Machine-learning estimates.

formula	symmetry	method	lowest plasmon [eV]
Zr2Mn5CuSnRh4	P4/mmm	ML-DFT (r2SCAN)	13.5